Predictions of a model fitted to DFT for real and hypothetical materials (not first-principles results).

monolayer BiOCl on Re(0001) was studied in ML-r²SCAN+rVV10 with HSE06 band edges (remark: this method failed a lab check), where its electron barrier equals -0.35 eV.
Within ML-DFT-HSE06, Ca3Dy2Ge3O12 [Ia-3d, #230] is found to have an electronic permittivity of 3.25.
an a-Hf0.9Y0.1O1.95/SiGe stack was studied in ML-r²SCAN with hybrid band edges (remark: a learned potential made the glass; this method failed a lab check), where its electron barrier equals 2.06 eV.
V2Ga5 on CdTe(001) was studied in ML-DFT-r2SCAN, where its interface energy equals 1.04 J/m².
1L HfS2 in contact with In(101) was studied in ML-r²SCAN+rVV10, where its unrelaxed work of separation equals 0.50 J/m².
Ca2HfSc2TaC2N10 [I4_1/a, #88] was studied in ML-DFT-r2SCAN, where its mean linear thermal expansion at 300 K equals 8.0 ppm/K.
Within ML-DFT-r2SCAN, CsCuSe2 [P2_1/c, #14] is found to have a static dielectric constant of 10.0.
Within ML-r²SCAN with HSE06 band edges, a vacant oxygen site in CuWO3 [C2/m, #12] (remark: further charges may be stable) is found to have a transition level above valence band (0/-1) of 1.05 eV.